Surrogate-model predictions

## 4H-SiC (space group P63mc), B_C substitutional defect immediately neighbouring substitutional Na on the Si site
estimated HSE06 results
fixed-charge binding energy (q = +2): 2.24 eV

## wurtzite AlN, Lu_Al-Y_Al complex
ML-predicted HSE06 results
remark: shallow levels aren't counted
position of the 0/-1 level above the VBM: 5.47 eV

## monoclinic ZrO2, Be_Zr-V_Zr pair
ML-predicted HSE06 results
binding energy with pair and constituents neutral: 1.47 eV

## silicon, single Si vacancy with an extra Na atom between lattice sites as its nearest neighbour
ML-predicted HSE06 results
remark: shallow levels aren't counted
ε(-1/-2) − E_V: 1 eV

## wurtzite ZnO (space group P63mc), As on the Zn site next to a S atom occupying an O site
surrogate HSE06 results
binding energy (positive if they attract) (As_Zn(+1) + S_O(0) → As_Zn–S_O(+1)): 0.29 eV

## Co (space group P63/mmc), S on Co moving with a neighbouring V_Co, hcp
estimated r2SCAN results
migration energy: 0.83 eV

## wurtzite GaN (space group P63mc), Ti-on-Ga substitution and one F atom in an interstitial position side by side
estimated HSE06 results
binding energy of the complex formed via Ti_Ga(+1) + F_i(+1) → Ti_Ga–F_i(+2): -0.01 eV

## α-quartz SiO2, Ga on the O sublattice adjacent to the H interstitial
estimated HSE06 results
remark: shallow levels aren't counted
transition level above valence band (0/-2): 6.92 eV

## zinc-blende SiGe, complex of a P_Ge substitution and a Sc atom occupying a Ge site, an ordered alloy
ML-HSE06 results
binding energy (positive if they attract) (P_Ge(+1) + Sc_Ge(-1) → P_Ge–Sc_Ge(0)): 0.46 eV

## diamond (C), one Bi atom in place of a host C atom immediately neighbouring substitutional Sn on the C site
ML-estimated HSE06 results
remark: shallow levels aren't counted
E_C − ε(+2/+1): 4.88 eV

## zinc-blende CdTe, C occupying one Te site paired with the Ca-on-Cd substitution at nearest-neighbour distance
surrogate HSE06 results
Fermi-level-dependent binding energy at mid-gap: 0.3 eV

## rock-salt MgO, Ni on Mg's site next to interstitial Co
surrogate HSE06 results
binding energy associated with Ni_Mg(-1) + Co_i(+1) → Ni_Mg–Co_i(0): 1.21 eV

## α-Al2O3 (space group R-3c), complex of an iron atom occupying an aluminum site and strontium on the aluminum site
estimated HSE06 results
binding energy associated with Fe_Al(-1) + Sr_Al(-1) → Fe_Al–Sr_Al(-2): -0.24 eV

## zinc-blende ZnS, Zn-site Ta with an adjacent Zn vacancy carrying total charge -2
surrogate r2SCAN results
rate-limiting migration barrier: 1.59 eV

## monoclinic HfO2, In_Hf-Te_O complex
surrogate HSE06 results
remark: shallow levels aren't counted
+3/+1 ionization level above the VBM: 1.61 eV

## rutile TiO2, Sn substituting for Ti beside S replacing an O atom
ML-predicted HSE06 results
equilibrium binding energy at the host's own trapped hole's level: -0.18 eV

## 2H-MoS2 (space group P63/mmc), Sc_Mo-V_Mo complex
ML-estimated HSE06 results
neutral complex dissociation energy: 1.11 eV

## α-quartz GeO2 (space group P3121), S on O's site next to S on O's site
surrogate HSE06 results
remark: shallow levels aren't counted
+2/+1 thermodynamic level (from VBM): 2.11 eV

## cubic Sc2O3 (space group Ia-3), single Cl interstitial as a nearest neighbour of Y occupying one Sc site
surrogate HSE06 results
binding energy of the +1 complex: 0.28 eV

## GaP (space group F-43m), interstitial silicon diffusion, zinc-blende, charge -2
ML-HSE06 results
long-range migration barrier: 1 eV

## zinc-blende GaAs (space group F-43m), La occupying one Ga site paired with an extra Cu atom between lattice sites at nearest-neighbour distance
ML-predicted HSE06 results
remark: shallow levels aren't counted
transition level above valence band (+1/-1): 1.34 eV

## zinc-blende InP, Cr_i defect immediately neighbouring the Cu_In substitutional defect
surrogate HSE06 results
remark: shallow levels aren't counted
E(0/-1) − E_VBM: 1.08 eV

## zinc-blende AlAs, O_As-Ta_Al pair
surrogate HSE06 results
charge-conserving binding energy for O_As(0) + Ta_Al(+1) → O_As–Ta_Al(+1): 1.32 eV

## 2H-WS2 (space group P63/mmc), complex of As on the W site and a Hf atom occupying a W site
estimated HSE06 results
binding energy (positive if they attract) (As_W(-1) + Hf_W(-1) → As_W–Hf_W(-2)): -0.14 eV

## zircon, ZrSiO4, first-neighbour pair formed by the P-on-Zr substitution and the Te-on-O substitution
ML-predicted HSE06 results
neutral binding energy: 1.58 eV

## ZnTe (space group F-43m), diffusing Mn interstitials with charge +3, zinc-blende
estimated r2SCAN results
migration barrier: 0.8 eV

## InGaZnO4 (space group P2/m), Hf replacing a Ga atom paired with a W_Zn substitution, an ordered alloy
surrogate HSE06 results
binding energy of the +4 complex: -0.77 eV

## rhombohedral LiTaO3, interstitial Na atom with charge +1
ML-HSE06 results
long-range migration barrier: 1.56 eV

## zinc-blende BAs, complex of a vacant arsenic site and a Co_i interstitial
ML-predicted HSE06 results
remark: shallow levels aren't counted
+1/0 level relative to the VBM: 0.37 eV

## bixbyite Y2O3, S substituting for O beside a C_Y substitution
ML-predicted HSE06 results
binding energy (Fermi level at the conduction band's bottom): 1.84 eV

## rutile SnO2, single Ba atom replacing Sn immediately neighbouring substitutional Si on the Sn site
ML-estimated HSE06 results
stabilization energy of the pair in Ba_Sn(0) + Si_Sn(+1) → Ba_Sn–Si_Sn(+1): 1.51 eV

## diamond-cubic Ge (space group Fd-3m), 1NN complex of the N-on-Ge substitution with a single Fe interstitial
estimated HSE06 results
binding energy (positive if they attract) (N_Ge(-1) + Fe_i(+1) → N_Ge–Fe_i(0)): 1.4 eV